Learned estimates of DFT results for possibly hypothetical materials:

At the ML-r²SCAN+rVV10 level, Co(0001) on Si-ended Ti3SiC2(0001) (312 MAX structure) shows an interfacial distance of 1.87 angstrom.
At the ML-r²SCAN+rVV10 and r²SCAN level, Hf3ZrNi4Ag8S16 (I-42m) shows a max. thickness-shear k² of 0.8 %.
At the ML-r2SCAN level, a neutral Mg vacancy in Mg2In5AlB2 (P4/mbm) (Mg-rich) shows a defect formation energy (no ionic relaxation) of 1.08 eV.
According to ML-HSE06 with spin–orbit coupling, the Hg0.3125Zn0.6875Se0.5625Te0.4375/InP heterojunction, (001) orientation, at the in-plane lattice constant of In0.81Al0.19As has an estimated energy gap of InP of 1.19 eV.